Estimates from a network trained on simulations for possibly hypothetical materials (not first-principles results)

SrZn2InAl [I41/acd] by ML-r²SCAN → formation energy per atom -0.32 eV/atom
Na2Ta2MoTeO12 [C2], neutral O vacancy, O-rich by ML-HSE06 → formation enthalpy 1.99 eV
InBH4 [P42/nmc] by ML-r²SCAN → m_e* 0.53 mₑ
Be3MgSb2O9 [P63/mmc], Al_Mg, growth conditions most conducive to defect formation by ML-r²SCAN with HSE06 band edges (remark: further charges may be stable) → E_form (E_F at midgap) 0.14 eV
amorphous ZrO2/Al2O3-doped Ta2O5 (13.1 mol% ZrO2 and 6.5 mol% Al2O3) by ML-r²SCAN with HSE06's shift (remark: a learned potential made the glass; this method failed a lab check) → predicted Tauc optical gap 4.71 eV
WB2 on Si(111) by ML-r²SCAN → interfacial energy 1.60 J m-2
Mg5Ga3 [I4/mcm], (101) face by ML-r²SCAN → vacuum work function 3.81 eV
Mg2HgZnS4 [I-42m], Li on Hg's site by ML-DD-RSH-CAM (remark: further charges may be stable) → (1−/0) acceptor level above the valence band 0.89 eV
junction between InxAl1−xAs (x = 0.8125) and AlAs1−xSbx (x = 0.6875) on a (001) AlP0.0625Sb0.9375 substrate by ML-HSE06 + SOC (remark: this method failed a lab check) → valence-band edge of In0.8125Al0.1875As above that of AlAs0.3125Sb0.6875 -0.12 eV
CsTl3Zn2B4O10 [P-1] by ML-r²SCAN → hole mass 4.6 mₑ
Sc4PdAl3 [C2/m] by ML-r²SCAN → formation energy per atom -0.56 eV/atom
Rb7Ba7La7GeSe23 [C2], Ba on Rb's site by ML-r²SCAN+rVV10 with HSE06 band edges (remark: further charges may be stable) → (0/1+) donor level above the valence band 1.96 eV
AgHf6Cl19 [Pmma] by ML-r²SCAN+rVV10 → bulk modulus B_0 22.8 GPa
Li4GaTaO6 [C2] by ML-r²SCAN → m_e* 1.51 mₑ
a-B2O3-TiO2-SiO2 (molar ratio 32.5:45:22.5) by ML-r²SCAN+rVV10 (remark: a learned potential made the glass) → ΔE_form -2.84 eV/atom
amorphous As33S10Se31Te26 by ML-r²SCAN+D3 (remark: a learned potential made the glass) → predicted E_g (without band tails) 1.35 eV